Estimates, from a fitted model

The ML-estimated indentation hardness of Nb1.6Zr0.4C is generally given as 8.3 GPa.
Inset: ZrTaVMoW (Im-3m); ML-estimated Vickers hardness = 9 GPa.
The ML-estimated hardness of Sb<sub>9</sub>H<sub>8</sub>S (P2<sub>1</sub>/c) is 3.73 GPa (room temperature).